Estimated by a model fitted to DFT

| Crystal | System | Theory | Result |
|---|---|---|---|
| monoclinic HfO2 | nearest-neighbour pair of one Fe atom in an interstitial position and the Y-on-Hf substitution | ML-HSE06 | binding energy (positive if they attract) (Y_Hf(-1) + Fe_i(+4) → Y_Hf–Fe_i(+3)) 1.21 eV |
| alpha-Al2O3 | Hf substituting for Al with Ag occupying one Al site as its nearest neighbour | estimated HSE06 | complex binding energy for total charge +2 -0.06 eV |